Estimated by a model fitted to DFT

At the surrogate r2SCAN+rVV10 level, cubic PbS (100) on top of orthorhombic PdP2O6 (010) shows a work of separation of 0.6 J/m². At the surrogate r2SCAN+rVV10 level, A15 Nb3Te (111) on top of hexagonal Ti (10-10) shows a work of separation of 4.2 J/m².